Estimates, from a fitted model

For each compound: ML-estimated heat of formation [eV/at.]; ML-estimated melting point [K]; ML-estimated bulk modulus [gigapascals]
HoIO, -3.01 1800 41.4
Ir2YGa, -0.70 1900 177
CdH2, 0.17 450 28.4
lithium tetrahydridogallate (Pnma), -0.14 330 10.3
In0.16Co3Sn1.84S2, -0.37 1200 106
Bi1.25Y0.75O3, -2.26 1500 75
In1.7723Al0.3127S3 (Fd-3m), -0.84 1300 75
Ge0.9Si0.1O2, -2.06 1300 63
nickel pernitride, 0.24 1200 208
HgSe2 (Pa-3), -0.16 800 53
iron(II) selenate, -1.18 960 55
zirconium monogermanide, -0.92 2300 130
RbPb0.62Sn0.38I3, -1.01 710 13.5
CaP5, -0.50 1000 38.4
RbPrO2, -2.86 2000 75
yttrium sesquitelluride, -1.61 1800 39.1